Neural-network predictions for real and hypothetical materials (not simulated directly)

We ran ML-DD-RSH-CAM on Zn_{Se} in Zn3CdSe4 (space group P-43m) (remark: further charges may be stable) and found that its charge-state transition level (0/1-) referenced to the VBM is 2.62 eV. When O_{Bi} in BaMg2Bi2 (space group P-3m1) is calculated with ML-r2SCAN+rVV10 with HSE06 band edges (remark: further charges may be stable), the charge-state transition level (0/1-) referenced to the VBM is 0.96 eV.